Surrogate-model predictions

Compound; Symmetry; System; Method; Remark; Result
rutile SnO2; P42/mnm; Lu occupying one Sn site adjacent to In occupying one Sn site; estimated HSE06; -; binding energy of the +1 complex 0.75 eV
rhombohedral LaAlO3; -; Ag on Al's site next to Lu on La's site; estimated HSE06; -; energy released by the reaction Ag_Al(0) + Lu_La(0) → Ag_Al–Lu_La(0) 0.29 eV
zinc-blende InP; -; vacant indium site next to a lithium interstitial; ML-predicted HSE06; shallow levels aren't counted; +1/0 level relative to the VBM 0.18 eV
LiTaO3; R3c; substitutional S on the O sublattice diffusing with a O vacancy in charge state +2, rhombohedral; estimated r2SCAN; -; rate-limiting migration barrier 2.02 eV
zinc-blende SiGe; -; F_Si-In_Si complex, an ordered alloy; ML-HSE06; shallow levels aren't counted; -1/-2 level below the conduction band minimum 0.12 eV
theta-Al2O3; -; Mo occupying one Al site and one Mg atom in place of a host Al atom on neighbouring sites; ML-estimated HSE06; -; defect-pair binding energy for Mg_Al(-1) + Mo_Al(+2) → Mg_Al–Mo_Al(+1) 1.05 eV
bixbyite In2O3; -; Hf-on-In substitution in the first coordination shell of one Te atom in place of a host O atom; ML-HSE06; -; defect-pair binding energy for Hf_In(+1) + Te_O(+2) → Hf_In–Te_O(+3) -0.59 eV
wurtzite GaN; -; vacancy left by a missing N atom in the first coordination shell of the N monovacancy; surrogate HSE06; -; binding energy (positive if they attract) (v_N(+1) + v_N(+3) → v_N–v_N(+4)) -0.88 eV